Machine-learning estimates, not calculations

With ML-r2SCAN+rVV10, we obtain for cubic Tl2PtCl6 (111) on rhombohedral InSe (0001) a work of separation of 0.26 J m⁻².

With ML-r2SCAN+rVV10, we obtain for Na(110) on In2O3(11−20) (corundum structure) (remark: this method failed a lab check: a work of adhesion's change between two substrates) a work of separation of 1.49 J m⁻².

Calculations on the Ir(110)/SrHfO$_{3}$(001) interface with ML-r2SCAN+rVV10 (remark: this method failed a lab check: work of separation) yield a work of separation of 2.05 J m⁻².

Calculations on the Ti$_{2}$AlC(0001)/Ag$_{2}$F(01-11) interface with ML-r2SCAN+rVV10 yield a work of separation of 4.13 J m⁻².

With ML-r2SCAN+rVV10, we obtain for the Fe(110)/InPO$_{4}$(001) interface (remark: this method failed a lab check: work of separation) a work of separation of 1.56 J m⁻².

Calculations on the HfW$_{2}$(100)/Pt(111) interface with ML-r2SCAN+rVV10 yield a work of separation of 6.35 J m⁻².

With ML-r2SCAN+rVV10, we obtain for Fe(110) on LaPO4(001) (monazite structure) (remark: this method failed a lab check: a work of adhesion's change between two substrates) a work of separation of 1.05 J m⁻².

Calculations on Fm-3m Rh(110) on P-4m2 Si3Ge(112) [diamond structure (110)] with ML-r2SCAN+rVV10 (remark: this method failed a lab check: work of separation) yield a work of separation of 4.71 J m⁻².

With ML-r2SCAN+rVV10, we obtain for Fm-3m Li2S(110) on P42/mnm SnO2(110) a work of separation of 0.85 J m⁻².

Calculations on the rhombohedral InSe(0001)/cubic ZrO$_{2}$(110) interface with ML-r2SCAN+rVV10 yield a work of separation of 0.53 J m⁻².

Calculations on the V$_{2}$Se$_{9}$(110)/HfGeTe$_{4}$(010) interface with ML-r2SCAN+rVV10 yield a work of separation of 0.17 J m⁻².

Calculations on the NbTe$_{4}$(110)/MoP(10-10) interface with ML-r2SCAN+rVV10 yield a work of separation of 0.57 J m⁻².

With ML-r2SCAN+rVV10, we obtain for the V$_{2}$AlC(10-10)/IrO$_{2}$(101) interface a work of separation of 3.27 J m⁻².

With ML-r2SCAN+rVV10, we obtain for the Na(100)/Cr$_{3}$Si(100) interface a work of separation of 1.27 J m⁻².

With ML-r2SCAN+rVV10, we obtain for P63/mmc Ti2GaC(0001) on Fd-3m HfMo2(111) a work of separation of 5.48 J m⁻².

Calculations on the TaAs(001)/Mo$_{3}$B$_{2}$(100) interface with ML-r2SCAN+rVV10 yield a work of separation of 4.88 J m⁻².

With ML-r2SCAN+rVV10, we obtain for the TiSi$_{2}$(001) (Fddd)/RuGa$_{2}$(001) interface (remark: this method failed a lab check: work of separation) a work of separation of 4.02 J m⁻².

Calculations on the PaAs$_{2}$(001)/NbO(100) interface with ML-r2SCAN+rVV10 yield a work of separation of 2.33 J m⁻².

With ML-r2SCAN+rVV10, we obtain for Fm-3m TiC(100) on Fm-3m VH2(111) a work of separation of 2.17 J m⁻².

Calculations on the c-BN(100)/NdS$_{2}$(100) interface with ML-r2SCAN+rVV10 yield a work of separation of 1.14 J m⁻².

With ML-r2SCAN+rVV10, we obtain for the CoGe(100)/RbHoS$_{2}$(10-14) interface (remark: this method failed a lab check: work of separation) a work of separation of 0.88 J m⁻².

Calculations on the HfC(100)/RhSi(110) interface with ML-r2SCAN+rVV10 yield a work of separation of 2.74 J m⁻².

With ML-r2SCAN+rVV10, we obtain for the PtCoO$_{2}$(01-12)/LuPd(100) interface a work of separation of 3.95 J m⁻².

Calculations on P6/mmm YB2(10-11) on Pm-3m UO3(110) with ML-r2SCAN+rVV10 (remark: this method failed a lab check: work of separation) yield a work of separation of 2.21 J m⁻².

With ML-r2SCAN+rVV10, we obtain for the InF$_{3}$(0001)/Ba$_{3}$As$_{2}$O$_{8}$(0001) interface a work of separation of 0.51 J m⁻².

Calculations on the Al(100)/rhombohedral InSe(0001) interface with ML-r2SCAN+rVV10 (remark: this method failed a lab check: work of separation) yield a work of separation of 0.27 J m⁻².

With ML-r2SCAN+rVV10, we obtain for the V$_{3}$Sn(100)/SrO(100) interface (remark: this method failed a lab check: work of separation) a work of separation of 1.58 J m⁻².

Calculations on the YPd$_{3}$(110)/LiF(100) interface with ML-r2SCAN+rVV10 (remark: this method failed a lab check: work of separation) yield a work of separation of 0.78 J m⁻².

With ML-r2SCAN+rVV10, we obtain for the TaNi$_{2}$(110)/HfN(100) interface a work of separation of 3.23 J m⁻².

With ML-r2SCAN+rVV10, we obtain for the monoclinic MoO$_{2}$(100)/WC(10-10) interface a work of separation of 2.08 J m⁻².

With ML-r2SCAN+rVV10, we obtain for the Hf$_{3}$AlN(021)/NbTe$_{4}$(100) interface a work of separation of 2.01 J m⁻².

Calculations on the TaAs$_{2}$(10-1)/TaN(10-10) (P-62m) interface with ML-r2SCAN+rVV10 yield a work of separation of 2.34 J m⁻².